Within ML-r2SCAN, Ca2Y2VCu4Sn (space group C2/m) is found to have a formation energy from the elements of -0.22 eV/atom.